crystal, functional, remark, conduction-edge offset (Ca0.7Ga0.3O0.99N0.11 minus MoTe2) [eV]
a-Ca0.7Ga0.3O0.99N0.11 deposited on 1L MoTe2, ML-r2SCAN with hybrid band edges, a learned potential made the glass; this method failed a lab check, 2.09